# Output of a DFT surrogate for known or invented materials (not simulated directly)

With ML-hybrid DFT (HSE06), we obtain for the Sr2CdO2I2 (011) surface (P2_1/c, #14) (from the bulk band edges) a valence band maximum below the vacuum level of 6.12 eV.
Calculations on Y3Ta5Be5Bi2O25 (C2/c) with ML-DFT (r2SCAN) yield an ε_s of 35.6.
With ML-DFT (r2SCAN), we obtain for Ca2NiGe (P2_1/m, #11) a compression modulus of 46.9 GPa.
Calculations on Ac6AuTe3O2 (C2/m, #12) with ML-r2SCAN+rVV10 yield an enthalpy of formation of -2.05 eV atom⁻¹.
With ML-DFT (r2SCAN), we obtain for the InRh2 (0001) surface (R-3m, #166) a CO adsorption energy using the regularized-restored SCAN (r²SCAN) functional of -2.04 eV.
Calculations on Ca2AlGeN (P21/m) with ML-r2SCAN+rVV10 yield an isotope-pure κ_ph at T = 300 K, averaged over directions (BTE, r2SCAN) of 4.7 W/m-K.
Calculations on the Ni2As2O7 (100) surface (P2_1/c, #14) with ML-r2SCAN+U yield a specific surface energy of 0.75 J/m2.
With an ML model of a dielectric-dependent hybrid with spin–orbit coupling, we obtain for the β-Al1.5Ga0.5O3/β-AlGaO3 interface, (−201) orientation, at the in-plane lattice constant of β-Al0.25Ga1.75O3 (remark: this method failed a lab check) a ΔE_v (β-Al1.5Ga0.5O3 relative to β-AlGaO3) of -0.17 eV.
Calculations on NiRh4Ga2 (P6_3/m, #176) with ML-DFT (r2SCAN) yield an enthalpy of formation of -0.36 eV atom⁻¹.
Calculations on the (100) surface of Gd2TiO5 (C2/c) with ML-DFT (r2SCAN) yield a specific surface energy of 0.96 J/m2.
With ML-r2SCAN, quasi-harmonic to first order, we obtain for ScTi4P5 (C2/c) a mean linear thermal expansion coefficient at 300 K from r2SCAN of 9.3 10⁻⁶/K.
Calculations on W3Mo on top of hafnium silicate with ML-DFT (r2SCAN) (remark: a learned potential made the glass; this method failed a lab check) yield a gate electrode EWF of 4.19 eV.
With ML-r2SCAN with HSE06 band edges, we obtain for fluorine substituting for oxygen (FO) in Ba2Sc2O5 (Ima2, #46) (remark: further charges may be stable) a (+1/0) defect level above the top of the valence band of 3.86 eV.
Calculations on the β-Al0.75In0.5Ga0.75O3/β-Al0.25Ga1.75O3 interface, (001) orientation, at the in-plane lattice constant of β-Al1.25Ga0.75O3 with an ML model of a dielectric-dependent hybrid with spin–orbit coupling (remark: this method failed a lab check) yield a ΔE_v (β-Al0.75In0.5Ga0.75O3 relative to β-Al0.25Ga1.75O3) of 0.21 eV.
Calculations on SrCa2BAsN2 (P-1) (temperature: 300) with ML-DFT (r2SCAN) yield an isotope-pure κ_ph at T = 300 K, averaged over directions (BTE, r2SCAN) of 3.10 W/m-K.
Calculations on the Co2Ag9 (111) surface (P2_1/c, #14) with ML-DFT (r2SCAN) yield a r²SCAN adsorption energy of H of -0.25 eV.